Surrogate-model predictions.

CsRb2Er6Sc3N6O6 (R3c) by ML-r2SCAN+rVV10 → bulk modulus 126 GPa